# Estimates from a network trained on simulations for known or invented materials

With ML-r²SCAN + spin-orbit coupling, we obtain for Rb4SrU3O12 in Im-3m a conduction spin splitting coefficient α of 0.0000 eV Å.